Learned estimates of DFT results (not simulated directly).

trigonal AlSiO3 [No. 162], point defect Ag_O | ML-DFT-HSE06 (remark: further charges may be stable) | acceptor ionization energy (0/-) 4.2 eV
rhombohedral Mn3FeIr7RhN20 [No. 160] | ML-DFT-HSE06 | estimated E_gap 0.0 eV
monoclinic magnesium gallium selenide (Mg3Ga2Se6) [No. 5], (010) slab, from the bulk band edges | ML-DFT-r2SCAN | ionisation energy 6.2 eV
Pr2ZrWO8 [Fm-3m] | ML-DFT-HSE06 | ε∞ 4.5